# Learned estimates of DFT results for real and hypothetical materials

Q: What does ML-HSE06 with spin–orbit coupling give for InGaAs (In fraction 0.8125)/Al0.1875Ga0.8125As0.125P0.875, strained to InP (001) (remark: this method failed a lab check)?
A: The Ev(In0.8125Ga0.1875As) - Ev(Al0.1875Ga0.8125As0.125P0.875) is 0.20 eV.

Task: estimate the ML-HSE06 with spin–orbit coupling result for indium arsenide/InGaSb (In fraction 0.3125), strained to InP (001) (remark: this method failed a lab check).
Answer: Ev(InAs) - Ev(In0.3125Ga0.6875Sb) -0.83 eV

Task: estimate the ML-HSE06 with spin–orbit coupling result for In0.125Ga0.875As/Al0.125Ga0.875As0.1875Sb0.8125 on GaAs(001) (remark: this method failed a lab check).
Answer: Ev(In0.125Ga0.875As) - Ev(Al0.125Ga0.875As0.1875Sb0.8125) -0.87 eV

Task: estimate the ML-HSE06 with spin–orbit coupling result for In0.9375Al0.0625As/Cd0.875Mg0.125S0.4375Se0.5625 on GaSb(110) (remark: this method failed a lab check).
Answer: Ev(In0.9375Al0.0625As) - Ev(Cd0.875Mg0.125S0.4375Se0.5625) 1.06 eV

Task: estimate the ML-HSE06 with spin–orbit coupling result for In0.25Ga0.75As0.6875Sb0.3125/indium phosphide, strained to GaSb (001) (remark: this method failed a lab check).
Answer: Ev(In0.25Ga0.75As0.6875Sb0.3125) - Ev(InP) 0.62 eV

Task: estimate the ML-HSE06 with spin–orbit coupling result for GeSn (Sn fraction 0.0625)/silicon, strained to InP (001) (remark: this method failed a lab check).
Answer: Ev(Ge0.9375Sn0.0625) - Ev(Si) 0.55 eV

Q: What does ML-HSE06 with spin–orbit coupling give for In0.6875Ga0.3125As/Hg0.1875Zn0.8125Se0.875Te0.125 on ZnTe(001) (remark: this method failed a lab check)?
A: The Ev(In0.6875Ga0.3125As) - Ev(Hg0.1875Zn0.8125Se0.875Te0.125) is 0.39 eV.

Q: What does ML-HSE06 with spin–orbit coupling give for MgS/In0.25Al0.125Ga0.625As0.875Sb0.125 on Ge(110) (remark: this method failed a lab check)?
A: The Ev(MgS) - Ev(In0.25Al0.125Ga0.625As0.875Sb0.125) is -2.49 eV.